Estimates from a network trained on simulations (not simulated directly).

[ML-r2SCAN+rVV10 with HSE06 band edges] TaNi3(100) [Pmmn] on top of CdCN2(01-12) [R-3m] (remark: this method failed a lab check): electron Schottky barrier = 1.73 eV